Learned estimates of DFT results for known or invented materials (not first-principles results).

When melt-quenched amorphous (ZnO)0.48(GeO2)0.351(In2O3)0.17 is calculated with ML-r2SCAN+rVV10 (remark: a learned potential made the glass), the density is 5.64 g/cc.
When melt-quenched amorphous (SiO2)0.732(Al2O3)0.22(SrO)0.049 is calculated with ML-r2SCAN+rVV10 (remark: a learned potential made the glass), the density is 2.53 g/cc.
We ran ML-r2SCAN+rVV10 on amorphous Ta49Zr28Mg23 oxide (remark: a learned potential made the glass) and found that its density is 6.60 g/cc.
We ran ML-r2SCAN+rVV10 on melt-quenched amorphous TiO0.898N0.735 (remark: a learned potential made the glass) and found that its density is 4.20 g/cc.